Q: What does ML-DFT-PBEsol give for ScCo2Si (Pnma)?
A: The shear modulus is 76 GPa.